Rough figures, taken from calculations and perturbed at random

1. 4H-SiC [P63mc], Al on Si's site next to interstitial H: approximate HSE Eb (positive if bound) for (Al_Si-Hᵢ)[0] formed from Al_Si[−] + Hᵢ[+] 1.22 eV
2. monoclinic ZrO₂, Ge_Zr–Mg_Zr: approximate HSE Eb (positive if bound) for (Ge_Zr-Mg_Zr)[4−] formed from Ge_Zr[2−] + Mg_Zr[2−] -0.35 eV